Machine-learning estimates, not calculations

1. c-Si, arsenic–scandium defect pair (As_Si–Sc_Si): surrogate HSE06 hybrid DFT pair binding energy (positive = bound) for As_Si⁺ + Sc_Si⁻ ⇌ (As_Si–Sc_Si)⁰ 0.96 eV
2. 3C-SiC, boron–zinc defect pair (B_C–Zn_C): ML-predicted HSE06 hybrid DFT pair binding energy (positive = bound) for B_C⁺ + Zn_C⁺ ⇌ (B_C–Zn_C)²⁺ 1.23 eV
3. HfZrO₄ (Pc, no. 7), germanium–lanthanum defect pair (Ge_Zr–La_Zr), ordered mixed crystal: ML-HSE06 hybrid DFT pair binding energy (positive = bound) for Ge_Zr⁺ + La_Zr⁰ ⇌ (Ge_Zr–La_Zr)⁺ 0.55 eV
4. corundum (Al₂O₃), nitrogen–tellurium defect pair (N_O–Te_O): surrogate HSE06 hybrid DFT pair binding energy (positive = bound) for N_O⁰ + Te_O⁺ ⇌ (N_O–Te_O)⁺ 1.62 eV
5. HfO₂ (Pca2₁, no. 29), magnesium–oxygen defect pair (Mg_Hf–Oᵢ): surrogate HSE06 hybrid DFT pair binding energy (positive = bound) for Fermi level at the host's own trapped hole's level 0.51 eV
6. m-ZrO₂, nitrogen–nitrogen defect pair (N_O–Nᵢ): ML-predicted HSE06 hybrid DFT pair binding energy (positive = bound) for N_O⁻ + Nᵢ²⁻ ⇌ (N_O–Nᵢ)³⁻ -0.41 eV
7. wurtzite GaN (P63mc), S on N's site next to a vacancy of N: ML-predicted HSE06 hybrid DFT pair binding energy (positive = bound) for Fermi energy at mid-gap -0.25 eV
8. low quartz (SiO₂), beryllium–sulfur defect pair (Be_Si–S_O): ML-HSE06 hybrid DFT pair binding energy (positive = bound) for Be_Si⁺ + S_O⁺ ⇌ (Be_Si–S_O)²⁺ 6.13 eV
9. fluorite CaF₂, fluorine-site nitrogen complexed with a vanadium interstitial: ML-estimated HSE06 hybrid DFT pair binding energy (positive = bound) for N_F³⁺ + vanadiumᵢ²⁺ ⇌ (N_F–vanadiumᵢ)⁵⁺ -1.75 eV
10. cubic BAs (F-43m), O on As's site next to Te on As's site: ML-estimated HSE06 hybrid DFT pair binding energy (positive = bound) for O_As⁰ + Te_As⁺ ⇌ (O_As–Te_As)⁺ 0.32 eV
11. wurtzite ZnO (P6₃mc, no. 186), silver–phosphorus defect pair (Ag_Zn–P_Zn): ML-estimated HSE06 hybrid DFT pair binding energy (positive = bound) for Ag_Zn⁻ + P_Zn³⁺ ⇌ (Ag_Zn–P_Zn)²⁺ 1.64 eV
12. w-AlN, arsenic–phosphorus defect pair (As_N–P_Al): surrogate HSE06 hybrid DFT pair binding energy (positive = bound) for As_N⁰ + P_Al⁰ ⇌ (As_N–P_Al)⁰ 1.3 eV
13. zinc-blende SiGe, carbon–manganese defect pair (C_Si–Mnᵢ), ordered mixed crystal: ML-estimated HSE06 hybrid DFT pair binding energy (positive = bound) for C_Si⁰ + Mnᵢ²⁺ ⇌ (C_Si–Mnᵢ)²⁺ 0.25 eV
14. monoclinic Ga₂O₃, vacancy–copper defect pair (V_O–Cuᵢ): ML-HSE06 hybrid DFT pair binding energy (positive = bound) for Fermi energy at mid-gap -0.21 eV
15. hexagonal La₂O₃, indium–strontium defect pair (In_La–Sr_La): ML-estimated HSE06 hybrid DFT pair binding energy (positive = bound) for In_La⁰ + Sr_La⁻ ⇌ (In_La–Sr_La)⁻ 0.13 eV
16. rutile SnO₂, magnesium–chromium defect pair (Mg_Sn–Crᵢ): ML-HSE06 hybrid DFT pair binding energy (positive = bound) for Fermi energy at mid-gap 3.68 eV